ML-HSE06 gives CuZr<sub>2</sub>Er<sub>2</sub>Y<sub>3</sub>O<sub>12</sub> (P2<sub>1</sub>/c) (remark: 4f levels left out) a predicted E<sub>g</sub> of 3.30 eV.
ML-HSE06 gives KCrV2O7 (P2/c) a predicted E<sub>g</sub> of 3.17 eV.
ML-HSE06 gives ZnCa<sub>4</sub>O<sub>5</sub> (Cmc2<sub>1</sub>) a predicted E<sub>g</sub> of 4.11 eV.
ML-HSE06 predicts that Cs8CeMg3Br14Cl4 (P1) has a predicted E<sub>g</sub> of 2.29 eV.
ML-HSE06 gives Cr<sub>5</sub>TiP<sub>3</sub> (P2<sub>1</sub>/m) a predicted E<sub>g</sub> of 0.00 eV.
ML-G0W0@HSE06 with spin-orbit coupling predicts that ZnCBr<sub>3</sub> (R-3c) has a predicted E<sub>g</sub> of 5.03 eV.
ML-HSE06 predicts that URaNa<sub>2</sub>Cl<sub>8</sub> (P-1) has a predicted E<sub>g</sub> of 3.20 eV.
ML-HSE06 gives VPtSbS<sub>6</sub> (P2/c) a predicted E<sub>g</sub> of 0.87 eV.